compound & functional & remark & hole barrier from the first layer into the second [eV] \\
\hline
InₓGa₁₋ₓAs (x = 0.75)/Zn₀.₇₅Cd₀.₂₅S₀.₃₇₅Te₀.₆₂₅ interface, pseudomorphic on InP(110) & ML-HSE06 + SOC & this method failed a lab check & 0.4 \\
InₓGa₁₋ₓAs (x = 0.625)/GaP₁₋ₓSbₓ (x = 0.75) interface, pseudomorphic on GaAs(110) & ML-HSE06 + SOC & this method failed a lab check & -0.5 \\